{"formula": "Cr₂Na₂Nd₂O₁₃Pd₂Rb₂", "sg": "R3, rhombohedral", "xc": "ML-DFT-r2SCAN", "conduction-band Fröhlich electron–phonon coupling constant": 6.0}
{"formula": "PdS₃Sn", "sg": "C2/m, monoclinic", "xc": "ML-r²SCAN+rVV10 and r²SCAN", "conduction-band Fröhlich electron–phonon coupling constant": 0.297}
{"formula": "PtAsP", "sg": "P21", "xc": "ML-r²SCAN+rVV10 and r²SCAN", "conduction-band Fröhlich electron–phonon coupling constant": 0.065}
{"formula": "As₂Mg₂O₈Pd", "sg": "C2/m, monoclinic", "xc": "ML-DFT-r2SCAN", "conduction-band Fröhlich electron–phonon coupling constant": 4.1}
{"formula": "Ba₂MgO₃", "sg": "C2/c, monoclinic", "xc": "ML-DFT-r2SCAN", "conduction-band Fröhlich electron–phonon coupling constant": 4.1}
{"formula": "Cs₂F₆NaRh", "sg": "Fm3̄m, cubic", "xc": "ML-DFT-r2SCAN", "conduction-band Fröhlich electron–phonon coupling constant": 7.6}
{"formula": "AgNbO₃", "sg": "C2/c, monoclinic", "xc": "ML-DFT-r2SCAN", "conduction-band Fröhlich electron–phonon coupling constant": 2.93}
{"formula": "AlLaO₆Y₂", "sg": "Cmc2₁, orthorhombic", "xc": "ML-DFT-r2SCAN", "conduction-band Fröhlich electron–phonon coupling constant": 3.11}
{"formula": "GeKO₄Y", "sg": "P3̄m1, trigonal", "xc": "ML-DFT-r2SCAN", "conduction-band Fröhlich electron–phonon coupling constant": 2.46}
{"formula": "InLu₇O₁₂", "sg": "I2₁2₁2₁, orthorhombic", "xc": "ML-DFT-r2SCAN", "conduction-band Fröhlich electron–phonon coupling constant": 1.65}
{"formula": "K2NaAg3F6", "sg": "Immm", "xc": "ML-DFT-r2SCAN", "conduction-band Fröhlich electron–phonon coupling constant": 4.1}
{"formula": "CdSe₄Y₂", "sg": "Fd3̄m, cubic", "xc": "ML-DFT-r2SCAN", "conduction-band Fröhlich electron–phonon coupling constant": 0.84}
{"formula": "FGa₄HO₆", "sg": "C2, monoclinic", "xc": "ML-DFT-r2SCAN", "conduction-band Fröhlich electron–phonon coupling constant": 1.60}
{"formula": "Cl₄NbOTl", "sg": "C2, monoclinic", "xc": "ML-r²SCAN+rVV10 and r²SCAN", "conduction-band Fröhlich electron–phonon coupling constant": 4.7}
{"formula": "MgN₂Sn", "sg": "Pna2₁, orthorhombic", "xc": "ML-DFT-r2SCAN", "conduction-band Fröhlich electron–phonon coupling constant": 0.43}
{"formula": "CO₄Y₂", "sg": "Ama2, orthorhombic", "xc": "ML-DFT-r2SCAN", "conduction-band Fröhlich electron–phonon coupling constant": 3.32}
{"formula": "Ca₃S₂Te", "sg": "P3̄m1, trigonal", "xc": "ML-r²SCAN+rVV10 and r²SCAN", "conduction-band Fröhlich electron–phonon coupling constant": 1.33}
{"formula": "KBa4(BO3)3", "sg": "Ama2", "xc": "ML-DFT-r2SCAN", "conduction-band Fröhlich electron–phonon coupling constant": 3.68}
{"formula": "Cd₂GaLiSe₄", "sg": "Pmn2₁, orthorhombic", "xc": "ML-DFT-r2SCAN", "conduction-band Fröhlich electron–phonon coupling constant": 0.57}
{"formula": "Sr2La2In2Te3Se2S", "sg": "P-1", "xc": "ML-r²SCAN+rVV10 and r²SCAN", "conduction-band Fröhlich electron–phonon coupling constant": 1.59}
{"formula": "NbO₄Sr", "sg": "P1̄, triclinic", "xc": "ML-DFT-r2SCAN", "conduction-band Fröhlich electron–phonon coupling constant": 5.5}
{"formula": "Rh₄S₉Sb₂", "sg": "C2/c, monoclinic", "xc": "ML-r²SCAN+rVV10 and r²SCAN", "conduction-band Fröhlich electron–phonon coupling constant": 0.237}
{"formula": "RbSc(AsO4)F", "sg": "Pna21", "xc": "ML-DFT-r2SCAN", "conduction-band Fröhlich electron–phonon coupling constant": 3.54}
{"formula": "orthorhombic ClCsO₄", "xc": "ML-DFT-r2SCAN", "conduction-band Fröhlich electron–phonon coupling constant": 5.5}